Surrogate-model predictions

orthorhombic Sb2Se3(101) on top of tetragonal PbClF(001) by ML-r2SCAN+rVV10 -> ideal work of separation 0.22 J/m²
orthorhombic Ti2Se(110) on top of monoclinic Ga2Se3(010) by ML-r2SCAN+rVV10 (remark: this method failed a lab check: work of separation) -> ideal work of separation 2.42 J/m²
C2/m NbSb2(20-1) on I222 Ag2BaSnSe4(001) by ML-r2SCAN+rVV10 (remark: this method failed a lab check: work of separation) -> ideal work of separation 0.51 J/m²
orthorhombic Cu2SnTe3(010) on top of orthorhombic CaB2O4(001) by ML-r2SCAN+rVV10 (remark: this method failed a lab check: work of separation) -> ideal work of separation 0.26 J/m²
hexagonal WC(10-11) on top of orthorhombic Pd7Se4(100) by ML-r2SCAN+rVV10 -> ideal work of separation 3.16 J/m²
orthorhombic ScGe2(001) on top of cubic Si(100) by ML-r2SCAN+rVV10 (remark: this method failed a lab check: work of separation) -> ideal work of separation 1.86 J/m²
orthorhombic BaSiO3(001) on top of orthorhombic KNbO3(100) by ML-r2SCAN+rVV10 -> ideal work of separation 0.64 J/m²
Sr(111) on corundum-type Ga2O3(11−20) by ML-r2SCAN+rVV10 (remark: this method failed a lab check: a work of adhesion's change between two substrates) -> ideal work of separation 2.41 J/m²